KAg2PrI6(3 0 -1) surface (space group C2)
functional: ML-r2SCAN+rVV10
surface energy per unit area: 0.22 J/m²

La2NiSnS6(1 1 0) surface (space group Pmc21)
functional: ML-r2SCAN+rVV10
surface energy per unit area: 0.80 J/m²